CaZn₂In (Pmma, no. 51) / ML-r2SCAN / E_form: -0.34 eV per atom
MgAg4Bi (F-43m) / ML-r2SCAN / E_form: 0.02 eV per atom
BaZn3S4 (Cmmm) / ML-r2SCAN / E_form: -1.19 eV per atom
AgSnIrS₃ (Cmcm, no. 63) / ML-r2SCAN / E_form: -0.36 eV per atom
GdIr₃Sn₂ (P6mm, no. 183) / ML-r2SCAN / E_form: -0.53 eV per atom
Ag₂Ga₂TeSe₃ (C2, no. 5) / ML-r2SCAN / E_form: -0.47 eV per atom
Th₄MgZn₃Si₄N₄ (Pm, no. 6) / ML-r2SCAN+rVV10 / E_form: -1.05 eV per atom
La₂Fe₃PdGa₄ (P-4m2, no. 115) / ML-r2SCAN / E_form: -0.40 eV per atom
Cu₂TeS₃ (Cc, no. 9) / ML-r2SCAN / E_form: -0.13 eV per atom
MgCu₂(PO₄)₂ (C2/c, no. 15) / ML-r2SCAN+U / E_form: -2.15 eV per atom
Sc2Mg4Ta3 (P63/mcm) / ML-PBEsol / E_form: 0.13 eV per atom
Ta₅Co₆Cu₂Au₃ (P4/mmm, no. 123) / ML-r2SCAN / E_form: -0.09 eV per atom
MoIrAl₃ (I4mm, no. 107) / ML-r2SCAN / E_form: -0.53 eV per atom
Zn₅Cu₆GeSbTe₄ (I4/mmm, no. 139) / ML-r2SCAN+rVV10 / E_form: -0.08 eV per atom
Ag₂Al₂GeSiS₈ (P1, no. 1) / ML-HSE06 / E_form: -0.75 eV per atom
Sr₂HgO₂Cl₂ (P-1, no. 2) / ML-r2SCAN / E_form: -2.34 eV per atom
MgGa₂Te₄ (I-4, no. 82) / ML-r2SCAN+rVV10 / E_form: -0.56 eV per atom
HfTa₂WO₁₀ (P2₁/m, no. 11) / ML-rev-vdW-DF2 / E_form: -2.86 eV per atom
Co4Cu3Ge (R3) / ML-r2SCAN / E_form: 0.08 eV per atom
Ba₂Pd₃O₈ (Pcc2, no. 27) / ML-r2SCAN / E_form: -1.37 eV per atom
YSc₂Al (Immm, no. 71) / ML-r2SCAN / E_form: -0.21 eV per atom
Hf6CoP2 (P-62m) / ML-r2SCAN / E_form: -0.79 eV per atom
Sc₁₅BN₁₆ (P3m1, no. 156) / ML-r2SCAN / E_form: -2.04 eV per atom
Ti₈Tc₃Ni₅ (Pm-3m, no. 221) / ML-PBEsol / E_form: -0.45 eV per atom